formula; space group; system; theory; remark; result
CdP2; P4_32_12, tetragonal; Ni incorporated on the P sublattice; ML-HSE06; further charges may be stable; donor level (+1/0) above E_v 0.31 eV
As3Se73S24 glass (at.%); -; -; ML-r²SCAN; a learned potential made the glass; static dielectric constant 7.08
BaTiO3/KTaxNb1−xO3 (x = 0.5) grown on K0.5Ag0.5NbO3(001); -; -; an ML model of a dielectric-dependent hybrid + SOC; this method failed a lab check; valence band offset ΔE_v (positive if lower in the second layer) 0.32 eV
B6H2Br4; P2_1/c, monoclinic; -; ML-r²SCAN+rVV10; -; electron effective mass m* 1.45 m0